Surrogate-model predictions

formula	symmetry	case	functional	migration barrier [eV]
3C-carborundum	F-43m	C-vacancy-assisted migration of C-site Li, +1 charge state	surrogate DFT (r2SCAN)	4.42